Output of a DFT surrogate (not calculations)

an ML model of a learned potential run on glassy Mg0.58Y0.32Sc0.05Ge0.05O1.235 finished: density (d) = 3.9 g/cc
ML-r2SCAN run on rhombohedral LaNdO3 in R3c, (10-11) surface plane finished: r2SCAN-calculated oxygen adsorption energy ΔE_O = 1.1 eV
an ML model of a dielectric-dependent hybrid with spin–orbit coupling run on AgNbO3/SrZr0.25Hf0.75O3 on Sr0.5Pb0.5HfO3(001) (remark: this method failed a lab check) finished: VBO (AgNbO3 − SrZr0.25Hf0.75O3) = 1.3 eV
ML-r2SCAN+rVV10 run on orthorhombic K2P3 in Pnma, (011) surface plane finished: ionization energy = 2.7 eV
ML-r2SCAN run on tetragonal Al2Ge3Pb2Sn in P4/mmm finished: heat of formation = 0.2 eV/atom
ML-r2SCAN with HSE06 band edges run on orthorhombic AgNa3O2 in Ibam, point defect N_O, under the most favorable growth conditions for the defect (remark: further charges may be stable) finished: defect formation energy with E_F halfway between the VBM and CBM = 4.0 eV
ML-r2SCAN+rVV10 with HSE06 band edges run on tetragonal CaO2 (001)/cotunnite-type BaH2 (001) heterostructure, lattice match 2 finished: VBO (CaO2 − BaH2) = -1.1 eV
ML-r2SCAN+rVV10 run on CdSO3(H2O) bilayer (remark: this method failed a lab check) finished: work of adhesion = 0.35 J/m²
ML-r2SCAN run on Ca4MgTi3Ni8 in Pm finished: bulk modulus B = 73 GPa
ML-r2SCAN+rVV10 run on amorphous Nb67La18Ba15 oxynitride with 50% N (remark: a learned potential made the glass) finished: formation energy per atom (E_form) = -2.2 eV/atom
ML-r2SCAN run on YIr on top of GaAs (001) finished: interfacial energy per unit area (γ_int) = -0.2 J/m²
ML-r2SCAN run on tetragonal Rh2SnSr in P4/mmm finished: estimated energy gap = 0.0 eV
ML-r2SCAN+U and HSE06 run on monoclinic MnO6Te2 in P2_1/c finished: static relative permittivity = 12
ML-r2SCAN+rVV10 run on rock salt-type ScN (001) with a V (110) overlayer (remark: this method failed a lab check) finished: interfacial work of separation = 2.4 J/m²
ML-HSE06 with spin–orbit coupling run on In0.9375Ga0.0625As/Hg0.1875Zn0.6875Cd0.125Se on In0.75Al0.25As(001) (remark: this method failed a lab check) finished: CBO (Hg0.1875Zn0.6875Cd0.125Se − In0.9375Ga0.0625As) = 0.4 eV
ML-HSE06 run on Na2OsO5 in P21/c, (010) surface, from the bulk band edges finished: ionization energy = 7.3 eV